In ZnMoSe4 the ML-estimated fundamental band gap is 1.53 eV at room temperature.